Machine-learning estimates, not calculations

According to ML-HSE06 hybrid DFT, a N–Lu defect pair (N_i–Lu_Hf) in monoclinic HfO2 (remark: shallow levels aren't counted) has a transition level above valence band (-1/-2) of 2.87 eV.
According to estimated r2SCAN meta-GGA, C-vacancy-assisted migration of C-site Mg in 4H-SiC (-2 charge state) has a migration barrier of 4.27 eV.
According to ML-HSE06 hybrid DFT, a Sc–Ca defect pair (Sc_Al–Ca_Al) in wurtzite AlN [P6_3mc, #186] has a binding energy (positive if they attract) (Ca_Al(0) + Sc_Al(0) → Ca_Al–Sc_Al(0)) of 0.01 eV.
According to estimated HSE06 hybrid DFT, Ge on Si's site next to Pt on Si's site in diamond cubic Si [Fd-3m] has a binding energy (positive if they attract) (Fermi level at the valence band's top) of 0.01 eV.
According to ML-HSE06 hybrid DFT, a Na–Mg defect pair (Na_i–Mg_Ga) in beta-Ga2O3 has a binding energy (positive if they attract) (between neutral defects) of 4.01 eV.
According to estimated HSE06 hybrid DFT, a C–S defect pair (C_i–S_O) in bixbyite In2O3 [Ia-3, #206] (remark: shallow levels aren't counted) has a transition level above valence band (+6/+4) of 0.5 eV.
At the ML-HSE06 hybrid DFT level, a vacancy–Ge defect pair (V_O–Ge_Zn) in wurtzite ZnO shows a binding energy (positive if they attract) (Fermi level at mid-gap) of -0.3 eV.
At the ML-estimated HSE06 hybrid DFT level, B on Si's site next to Ca on Si's site in alpha-quartz SiO2 [P3221] shows a binding energy (positive if they attract) (Fermi level at mid-gap) of -0.32 eV.
According to ML-estimated HSE06 hybrid DFT, a Ti–Sn defect pair (Ti_Si–Sn_Si) in β-Si3N4 has a binding energy (positive if they attract) (Sn_Si(0) + Ti_Si(-1) → Sn_Si–Ti_Si(-1)) of 0.01 eV.
According to ML-predicted HSE06 hybrid DFT, a P–Na defect pair (P_O–Na_Zr) in ordered Hf0.5Zr0.5O2 [Pc, #7] (ordered arrangement of the alloy atoms) (remark: shallow levels aren't counted) has a transition level above valence band (+2/0) of 2.68 eV.
According to ML-HSE06 hybrid DFT, a S–Cu defect pair (S_Se–Cu_Zn) in sphalerite ZnSe has a binding energy (positive if they attract) (Cu_Zn(+1) + S_Se(0) → Cu_Zn–S_Se(+1)) of 0.17 eV.
At the surrogate HSE06 hybrid DFT level, a vacancy–Fe defect pair (V_O–Fe_Al) in alpha-Al2O3 [R-3c, #167] shows a binding energy (positive if they attract) (between neutral defects) of 1.69 eV.
According to ML-estimated HSE06 hybrid DFT, Br on As's site next to N on As's site in zinc-blende GaAs [F-43m] has a binding energy (positive if they attract) (Fermi level at the conduction band's bottom) of 0.3 eV.
At the ML-estimated HSE06 hybrid DFT level, a Ni–C defect pair (Ni_i–C_i) in sinoite (Si2N2O) shows a binding energy (positive if they attract) (between neutral defects) of 1.2 eV.
According to ML-predicted HSE06 hybrid DFT, a vacancy–W defect pair (V_Sc–W_Sc) in C-type Sc2O3 has a binding energy (positive if they attract) (W_Sc(0) + v_Sc(-3) → W_Sc–v_Sc(-3)) of 0.29 eV.
According to surrogate HSE06 hybrid DFT, Zr-vacancy-assisted migration of Zr-site Ba in monoclinic ZrO2 (-6 charge state) has a migration barrier of 2.63 eV.